formula & method & remark & Young's modulus [GPa] \\
\hline
a-Zr68N13Zn16Fe3 & ML-r²SCAN & a learned potential made the glass; the modulus is about 15% above a fully relaxed glass's & 95 \\
a-Sn10Te72S18 & ML-r²SCAN+rVV10 & a learned potential made the glass & 20.4 \\
amorphous Fe61B31Si8 & ML-r²SCAN & a learned potential made the glass; the modulus is about 15% above a fully relaxed glass's & 209 \\
amorphous Ge38Ga5Se31Te26 & ML-r²SCAN+rVV10 & a learned potential made the glass & 25.7 \\
a-Ge30Ag52Te18 & ML-r²SCAN+rVV10 & a learned potential made the glass & 44.9 \\
amorphous 32.5Sc2O3-43.7ZnO-23.8HfO2 (mol%) & ML-r²SCAN+rVV10 & a learned potential made the glass & 126 \\
amorphous Nb48Ta21Ga21Ti10 oxide & ML-r²SCAN+rVV10 & a learned potential made the glass & 78 \\
Sr$_{0.79}$Lu$_{0.21}$O$_{0.44}$N$_{0.44}$ glass & ML-r²SCAN+rVV10 & a learned potential made the glass & 50.2 \\